ML-r2SCAN and HSE06 predicts that Eu2(MnN2)I2 in C2/m has a refractive index of 2.31.